Properties predicted by machine learning (not first-principles results)

| Compound | Space group | Functional | Remark | Result |
|---|---|---|---|---|
| trigonal SnS3 | No. 144 | ML-r²SCAN+rVV10 | - | effective mass of holes 1.62 mₑ |
| Sr2Pt5S4 | Fmmm | ML-r²SCAN | - | bare plasma frequency ω_pl 2.21 eV |
| MnTe (0001)/ZnAl2S4 (110) | - | ML-r²SCAN+rVV10 | this method failed a lab check | work of separation (WoS) 0.51 J/m² |
| AlSb0.25As0.75/GaP0.125As0.875 heterojunction (substrate: GaAs(001)) | - | ML-HSE06 + SOC | this method failed a lab check | valence-band offset (AlAs0.75Sb0.25 minus GaAs0.875P0.125) -0.03 eV |